# Approximate values from a learned model for real and hypothetical materials (not calculations)

[ML-r2SCAN meta-GGA] LiZr6Zn7 (Imm2): electron-phonon resistivity at 300 K = 97 μΩ cm
[ML-PBEsol + spin-orbit coupling] Nb6SnAl2 (P-62m): electron-phonon resistivity at 300 K = 57 μΩ cm